Estimated by a model fitted to DFT

baddeleyite-type hafnium oxide, nickel interstitial defect neighboring a lutetium-on-hafnium substitution (Niᵢ–Lu_{Hf})
functional: ML-estimated DFT-HSE06
pairing energy ((Lu_{Hf}–Niᵢ)³⁻ formed from Lu_{Hf}⁻ + Niᵢ²⁻, energy released on pairing): -0.11 eV

monoclinic gallium oxide, phosphorus-on-gallium substitution neighboring a molybdenum-on-gallium substitution (PGa–MoGa)
functional: ML-DFT-HSE06
pairing energy (neutral defects, energy released on pairing): 0.24 eV

hexagonal La2O3 in P-3m1, F on O's site next to Sr on La's site
functional: surrogate DFT-HSE06
pairing energy ((F_{O}–Sr_{La})⁺ formed from F_{O}⁺ + Sr_{La}⁰, energy released on pairing): 0.23 eV

diamond (carbon), potassium interstitial defect neighboring a substitutional oxygen atom (Kᵢ–O_{C})
functional: ML-estimated DFT-HSE06
pairing energy ((O_{C}–Kᵢ)²⁺ formed from O_{C}⁺ + Kᵢ⁺, energy released on pairing): 0.15 eV

4H-silicon carbide in P6₃mc, hexagonal, titanium-on-silicon substitution neighboring a lutetium-on-silicon substitution (TiSi–LuSi)
functional: surrogate DFT-HSE06
pairing energy ((Lu_{Si}–Ti_{Si})⁺ formed from Lu_{Si}⁺ + Ti_{Si}⁰, energy released on pairing): 0.14 eV

m-zirconia, phosphorus-on-oxygen substitution neighboring a gallium-on-zirconium substitution (PO–GaZr)
functional: ML-estimated DFT-HSE06
pairing energy ((Ga_{Zr}–P_{O})²⁻ formed from Ga_{Zr}⁻ + P_{O}⁻, energy released on pairing): 0.79 eV

alpha-Al2O3 in R-3c, Fe on Al's site next to interstitial Na
functional: surrogate DFT-HSE06
pairing energy (n-type limit, EF = Ec, energy released on pairing): 0.85 eV

beta-Si3N4 in P63/m, Al on Si's site next to Ga on Si's site
functional: ML-predicted DFT-HSE06
pairing energy ((Al_{Si}–Ga_{Si})⁰ formed from Al_{Si}⁰ + Ga_{Si}⁰, energy released on pairing): 0.31 eV

HfSiO4 in I41/amd, C on Si's site next to Cl on O's site
functional: estimated DFT-HSE06
pairing energy ((C_{Si}–Cl_{O})²⁺ formed from C_{Si}⁺ + Cl_{O}⁺, energy released on pairing): 1.04 eV

bixbyite indium oxide in Ia3̄, cubic, hydrogen interstitial defect neighboring an iron-on-indium substitution (Hᵢ–Fe_{In})
functional: ML-estimated DFT-HSE06
pairing energy ((Fe_{In}–Hᵢ)⁺ formed from Fe_{In}⁰ + Hᵢ⁺, energy released on pairing): 0.13 eV

wurtzite aluminum nitride, tin-on-aluminum substitution neighboring a calcium-on-aluminum substitution (SnAl–CaAl)
functional: ML-DFT-HSE06
pairing energy (EF = Ev + Eg/2, energy released on pairing): 0.53 eV

diamond cubic silicon, nickel interstitial defect neighboring a substitutional silver atom (Niᵢ–Ag_{Si})
functional: ML-estimated DFT-HSE06
pairing energy ((Ag_{Si}–Niᵢ)⁻ formed from Ag_{Si}⁻ + Niᵢ⁰, energy released on pairing): 0.9 eV

HZO (HfZrO₄) in Pc, monoclinic, tantalum-on-hafnium substitution neighboring a lithium-on-hafnium substitution (TaHf–LiHf), chemically ordered alloy
functional: ML-DFT-HSE06
pairing energy ((Li_{Hf}–Ta_{Hf})²⁺ formed from Li_{Hf}⁺ + Ta_{Hf}⁺, energy released on pairing): 0.15 eV

rutile germanium dioxide in P4₂/mnm, tetragonal, carbon-on-oxygen substitution neighboring an aluminum-on-germanium substitution (CO–AlGe)
functional: estimated DFT-HSE06
pairing energy ((Al_{Ge}–C_{O})³⁻ formed from Al_{Ge}⁻ + C_{O}²⁻, energy released on pairing): -1.4 eV

hexagonal gallium nitride, potassium interstitial defect neighboring a beryllium interstitial defect (Kᵢ–Beᵢ)
functional: ML-estimated DFT-HSE06
pairing energy (neutral defects, energy released on pairing): -0.11 eV

diamond-cubic germanium, potassium interstitial defect neighboring a substitutional tellurium atom (Kᵢ–Te_{Ge})
functional: ML-predicted DFT-HSE06
pairing energy ((Te_{Ge}–Kᵢ)³⁺ formed from Te_{Ge}²⁺ + Kᵢ⁺, energy released on pairing): -0.5 eV